According to ML-r2SCAN meta-GGA, SiO2 covered by WRh (remark: a learned potential made the glass) has an unrelaxed W_sep of 0.97 J/m².
At the ML-r2SCAN meta-GGA level, HfSiO4 covered by CdMo (remark: a learned potential made the glass) shows an unrelaxed W_sep of 0.43 J/m².
At the ML-r2SCAN meta-GGA level, ZrO2 covered by BeSb (remark: a learned potential made the glass) shows an unrelaxed W_sep of 1.97 J/m².
At the ML-r2SCAN meta-GGA level, ZrO2 covered by crystalline ScZrN2, with 4.5 interfacial O atoms per nm² (remark: a learned potential made the glass) shows an unrelaxed W_sep of 5.39 J/m².
At the ML-r2SCAN meta-GGA level, Al2O3 covered by TiSn (remark: a learned potential made the glass) shows an unrelaxed W_sep of 0.88 J/m².
According to ML-r2SCAN meta-GGA, SiO2 covered by CoY (remark: a learned potential made the glass) has an unrelaxed W_sep of 2.18 J/m².
At the ML-r2SCAN meta-GGA level, largely disordered AgPb on amorphous HfSiO4 with 4.5 O/nm² between them (remark: a learned potential made the glass) shows an unrelaxed W_sep of 1.58 J/m².
According to ML-r2SCAN meta-GGA, HfO2 covered by crystalline WZrC2, with 7 interfacial O atoms per nm² (remark: a learned potential made the glass) has an unrelaxed W_sep of 2.52 J/m².
At the ML-r2SCAN meta-GGA level, Al2O3 covered by crystalline Mo3WN4 (remark: a learned potential made the glass) shows an unrelaxed W_sep of 1.68 J/m².
According to ML-r2SCAN meta-GGA, ZrO2 covered by CoAl, with 4.5 interfacial O atoms per nm² (remark: a learned potential made the glass) has an unrelaxed W_sep of 3.62 J/m².
At the ML-r2SCAN meta-GGA level, Ti3Sr on amorphous HfSiO4 with 2 O/nm² between them (remark: a learned potential made the glass) shows an unrelaxed W_sep of 2.50 J/m².
According to ML-r2SCAN meta-GGA, ZrO2 covered by crystalline Si3MoN4 (remark: a learned potential made the glass) has an unrelaxed W_sep of 2.68 J/m².
At the ML-r2SCAN meta-GGA level, Sc3Nb on amorphous SiO2 (remark: a learned potential made the glass) shows an unrelaxed W_sep of 3.86 J/m².
At the ML-r2SCAN meta-GGA level, HfO2 covered by crystalline FeN (remark: a learned potential made the glass) shows an unrelaxed W_sep of 1.87 J/m².
At the ML-r2SCAN meta-GGA level, Pb3Mo on amorphous HfSiO4 (remark: a learned potential made the glass) shows an unrelaxed W_sep of 0.20 J/m².
According to ML-r2SCAN meta-GGA, ZrO2 covered by crystalline HfTl, with 2 interfacial O atoms per nm² (remark: a learned potential made the glass) has an unrelaxed W_sep of 3.62 J/m².
According to ML-r2SCAN meta-GGA, largely disordered Lu on amorphous ZrO2 (remark: a learned potential made the glass) has an unrelaxed W_sep of 5.52 J/m².
At the ML-r2SCAN meta-GGA level, Al2O3 covered by largely disordered TiPt (remark: a learned potential made the glass) shows an unrelaxed W_sep of 3.46 J/m².
According to ML-r2SCAN meta-GGA, Al2O3 covered by Ca3Ru (remark: a learned potential made the glass) has an unrelaxed W_sep of 2.49 J/m².
At the ML-r2SCAN meta-GGA level, crystalline Ta3ZrC4 on amorphous HfO2 (remark: a learned potential made the glass) shows an unrelaxed W_sep of 1.91 J/m².
According to ML-r2SCAN meta-GGA, ZrO2 covered by TiCa (remark: a learned potential made the glass) has an unrelaxed W_sep of 3.70 J/m².
According to ML-r2SCAN meta-GGA, crystalline ZrZn on amorphous SiO2 (remark: a learned potential made the glass) has an unrelaxed W_sep of 2.25 J/m².
According to ML-r2SCAN meta-GGA, HfO2 covered by SnTa (remark: a learned potential made the glass) has an unrelaxed W_sep of 0.53 J/m².
According to ML-r2SCAN meta-GGA, ZrO2 covered by CaSr (remark: a learned potential made the glass) has an unrelaxed W_sep of 3.23 J/m².